Estimates for ideal, clean interfaces

1. film of tetragonal NbPd₃(001) on hexagonal WS₂(0001): surrogate r²SCAN+rVV10 (remark: this method failed a lab check: work of separation) work of separation 1.2 J m⁻²
2. film of rocksaline MgMoN₂(101̄0) on loellingite FeAs₂(001): surrogate r²SCAN+rVV10 work of separation 2.1 J m⁻²
3. film of orthorhombic CaTiO₃(100) on tetragonal Cu₂CdSnS₄(001): surrogate r²SCAN+rVV10 work of separation 0.5 J m⁻²
4. Cmcm SrSn(010) on P-43m Cu3NbSe4(110): surrogate r²SCAN+rVV10 (remark: this method failed a lab check: work of separation) work of separation 1.1 J m⁻²
5. film of L10 NbIr(101) on orthorhombic BaGeO₃(001): surrogate r²SCAN+rVV10 (remark: this method failed a lab check: work of separation) work of separation 2 J m⁻²
6. film of fluorite-type PrH₂(111) on tetragonal Ti₂N(110): surrogate r²SCAN+rVV10 work of separation 2.1 J m⁻²
7. film of bcc W(100) on rhombohedral ZnPdF₆(123̄2): surrogate r²SCAN+rVV10 (remark: this method failed a lab check: work of separation) work of separation 5.4 J m⁻²
8. Hf-ended SrHfO₃(010)/Pb(001) interface: surrogate r²SCAN+rVV10 (remark: this method failed a lab check: a work of adhesion's change between two substrates) work of separation 0.6 J m⁻²
9. film of hexagonal WN(101̄0) on tetragonal VNi₃(001): surrogate r²SCAN+rVV10 work of separation 3.3 J m⁻²
10. P-6m2 TaN(11-20) on Pnma SrCaGe(100): surrogate r²SCAN+rVV10 (remark: this method failed a lab check: work of separation) work of separation 1.8 J m⁻²
11. film of cubic Pd₁₃Te₃(100) on cubic HfC(100): surrogate r²SCAN+rVV10 work of separation 3.2 J m⁻²
12. film of hexagonal Co(101̄0) on cubic Nb₃Sn(110): surrogate r²SCAN+rVV10 work of separation 4.2 J m⁻²
13. film of C15 LuIr₂(100) on hexagonal Hf(0001): surrogate r²SCAN+rVV10 work of separation 4.8 J m⁻²
14. film of cubic YPt₃(100) on hexagonal NbB₂(112̄0): surrogate r²SCAN+rVV10 work of separation 4.5 J m⁻²
15. film of trigonal Sc₂C(0001) on cubic AcH₂(111): surrogate r²SCAN+rVV10 work of separation 1.6 J m⁻²
16. Pnma SrSnO3(010) on F-43m TiCoSb(100): surrogate r²SCAN+rVV10 work of separation 2.5 J m⁻²